Estimates, from a fitted model

# ML-estimated work function [eV]; ML-estimated heat conductivity [W m⁻¹ K⁻¹]; ML-estimated formation enthalpy [eV per atom]; ML-estimated shear modulus [GPa]; ML-estimated Knoop hardness [GPa]
CuBi(PS3)2: 5.31 1.17 -0.33 18.0 1.9
RbAlGe: 1.48 3.28 -0.29 20.4 2.8
Gd0.1Yb0.9SmSe3: 4.32 0.89 -2.03 30.4 2.5
Mg2CoH4SeO7: 4.63 1.92 -1.64 38.4 3.6
Ni0.99Co0.01: 5.11 167 -0.01 84 1.1
CrAsS4: 4.91 3.76 -0.43 19.8 2.6
V3P: 4.04 9.5 -0.70 110 12
CaMg0.5Zn1.5N2: 4.03 5.2 -0.72 83 8
Cu3Ag2Sb3P7Se21: 5.29 0.84 -0.21 12.4 1.6
SrCa4Be3Se8: 4.19 1.64 -1.69 28.8 3.0
Al3Cd3Ga3P8: 4.95 5.9 -0.48 40.9 6.3
Sc3S4: 3.78 15.4 -2.20 46.9 4.6